Approximate values: calculated results with some random noise added.

With approximate DFT-r2SCAN, the barrier to long-range migration in three dimensions for diffusion of the P_N-V_N complex in wurtzite gallium nitride (charge state +1) is 4.60 eV.
For an interfacial B_Ge or B_Si defect in the Si0.75Ge0.25/Si(001) heterostructure (2D concentration of 1.69×10¹⁴ atoms per cm²) (remark: the alloy is an ordered stand-in), approximate DFT-HSE06 gives the energy to move the dopant from the silicon interior to the Si0.75Ge0.25 interior as about -0.2 eV.
The table lists the approximate DFT-r2SCAN interface segregation energy with respect to a bulk-like site in InAs for H_i at the InAs/GaSb(001) heterointerface (2D concentration of 1.33×10¹⁴ atoms per cm²) as 0.0 eV.
The table lists the approximate DFT-HSE06 metastable E_CBM - E(0/-1) for a pair made of a barium dopant on a hafnium site and interstitial lithium in monoclinic hafnium oxide (P2_1/c) as about 4.6 eV.
Our approximate r2SCAN+rVV10 with HSE06 band edges estimate of the band offset CBM(MoSi2N4) − CBM(GeS) for MoSi2N4 on GeS is about -0.34 eV.
The table lists the approximate r2SCAN+rVV10 with HSE06 band edges band offset VBM(In2Se3-tet) − VBM(AlOCl) for an AlOCl/In2Se3-tet van der Waals heterostructure (remark: this method failed a lab check: barrier for holes) as 3.9 eV.
Within the approximate HSE06 (Ansatz, unrelaxed, k points: 2) approximation, the electron SBH shift for the B-on-Si defect in atomic layer 3 (site 2, next to 4 Si atoms) of the Si/amorphous Ti0.50Si0.50 junction, sample 16 takes the value 0.43 eV.
For a system consisting of Si on Ga's site next to Si on Ga's site in zinc-blende GaAs (F-43m) (remark: at or just beyond a band edge in HSE06), the approximate DFT-HSE06 E_CBM - E(+2/+1) is about -0.1 eV.
Evaluating the E(+2/+1) - E_VBM for a pair made of a lithium dopant on a gallium site and a tin dopant on a gallium site in β-gallium oxide with approximate PBE0 gives 1.58 eV.
As for As on Si's site next to F on C's site in 4H-SiC (P63mc), the binding energy of the complex for Fermi energy at the conduction band edge (positive if bound) with approximate DFT-HSE06 comes out at 2.7 eV.
